Estimates from a network trained on simulations for possibly hypothetical materials (not simulated directly):

Calculations on La2MgTe4 [Fd-3m] with ML-r2SCAN+rVV10 yield a mean electron effective mass of 0.38 m_e.
Calculations on Ga16Co7Sc [#1] with ML-r²SCAN yield a plasma frequency of 2.00 eV.
Calculations on CdSe(10-10) covered by RuSb with ML-r2SCAN with HSE06 band edges (remark: this method failed a lab check) yield an electron barrier of 0.14 eV.
Calculations on Ta3N5(011) (pseudobrookite structure) covered by Ga(010) with ML-r2SCAN+rVV10 (remark: this method failed a lab check) yield a work of separation of 1.23 J/m².
With ML-r²SCAN, we obtain for a neutral N monovacancy in CaSrN [#11] (N-rich) a formation energy of 2.64 eV.
With ML-r²SCAN, we obtain for amorphous Fe64Zr7B29 (at.%) (remark: a learned potential made the glass) a formation energy of -0.06 eV/atom.
Calculations on Ga2CdAl6Mg2Ge3N14 [#35] with ML-evGW0 yield an estimated band gap of 4.38 eV.
Calculations on a (01-12)-oriented V2Ca2BaO8 surface [#148] (from the bulk band edges) with ML-HSE yield an ionization energy of 7.40 eV.
With ML-r²SCAN, we obtain for an amorphous SiO2/HfO2 gate stack with 75% Nb–25% Po oxide dipole layer (remark: a learned potential made the glass; this method failed a lab check; the HfO2 is largely crystalline) a threshold shift of -0.645 V.
Calculations on Tc2Cu5Fe2Cl20 [#12] with ML-r2SCAN+U (remark: without LO-TO splitting) yield a highest zone-center phonon frequency of 368 cm-1.
With ML-r²SCAN, we obtain for La2CuZn7 [P-4m2] a bulk modulus of 76 GPa.
With ML-HSE, we obtain for ZnIn2Ge3F18 [P-1] an electronic permittivity of 2.31.
With an ML model of a dielectric-dependent hybrid + SOC, we obtain for the SrSnO3–NaTa0.5Sb0.5O3 heterointerface, pseudomorphic on PbTiO3(001) (remark: this method failed a lab check) an electron barrier from the first layer into the second of 0.56 eV.
With ML-r2SCAN on a learned potential's paths, we obtain for Fe vacancy (V(Fe)) diffusion in Fe7B3 [#186] (path: the easiest) a migration barrier of 1.23 eV.
With ML-r²SCAN, we obtain for SnVTe2 [P63/mmc] a bulk modulus of 45.2 GPa.
Calculations on the InGaAs (In content 87.5%)–AlAsSb (Sb content 62.5%) heterointerface, pseudomorphic on InP(001) with ML-HSE06 + SOC (remark: this method failed a lab check) yield an electron barrier from the first layer into the second of 1.06 eV.
Calculations on AgYBaTe2Se [#2] (absolute temperature 300 K) with ML-r2SCAN+rVV10 yield an isotopically pure lattice thermal conductivity of 1.41 W/(m K).
With ML-r2SCAN+rVV10, we obtain for amorphous TeO2–HfO2 (85 mol% TeO2, 15 mol% HfO2) (remark: a learned potential made the glass) a formation energy of -1.48 eV/atom.
Calculations on C4H4Br2CuN8O6 [#14] with ML-r2SCAN+rVV10 yield a hole mass of 12.3 m_e.
With ML-r2SCAN+rVV10, we obtain for erbium disilicate (Er2Si2O7) [#14] a mean electron effective mass of 0.50 m_e.
With ML-r2SCAN+rVV10, we obtain for amorphous (Ga2O3)0.55(Nb2O5)0.45 (remark: a learned potential made the glass) a Young's modulus of 80 GPa.
Calculations on ZnSe(110) covered by ScCo with ML-r²SCAN yield an interface energy of -0.36 J/m².
Calculations on the β-(In0.25Ga0.75)2O3–β-AlIn0.5Ga0.5O3 heterointerface, pseudomorphic on β-Al0.75In0.5Ga0.75O3(−201) with an ML model of a dielectric-dependent hybrid + SOC (remark: this method failed a lab check) yield a hole barrier from the first layer into the second of 0.13 eV.
With an ML model of a learned potential, we obtain for amorphous (Al2O3)0.292(La2O3)0.246(SiO2)0.354(MgO)0.108 a density of 4.09 g/cm³.
With ML-HSE06 + SOC, we obtain for CdS0.125Se0.875/In0.1875Al0.3125Ga0.5As0.8125P0.1875 on In0.8125Al0.1875As(001) (remark: this method failed a lab check) a hole barrier from the first layer into the second of -0.82 eV.
With ML-HSE06 + SOC, we obtain for the SiGe (Ge content 96.875%)–SiGe (Ge content 37.5%) heterointerface, pseudomorphic on GaAs(110) (remark: this method failed a lab check) an electron barrier from the first layer into the second of -0.21 eV.
Calculations on Ir4Zn8Ca [#139] with ML-r²SCAN yield an estimated band gap of 0.00 eV.
With ML-r²SCAN, we obtain for Na2CuVTe2S2 [P21/c] a shear modulus of 7.3 GPa.
With ML-r2SCAN+rVV10, we obtain for a cubic GaN(110)/CaAgAs(0001) stack (remark: this method failed a lab check) a work of separation of 1.27 J/m².
Calculations on amorphous (SiO2)0.824(Al2O3)0.176 with ML-r²SCAN (remark: a learned potential made the glass) yield a static dielectric constant of 4.61.
With ML-r2SCAN+D3, we obtain for amorphous Ga15Si10Se75 (at.%) (remark: a learned potential made the glass) a formation energy of -0.28 eV/atom.
With ML-r²SCAN, we obtain for Ru4PdNi3La16 [#119] an estimated band gap of 0.00 eV.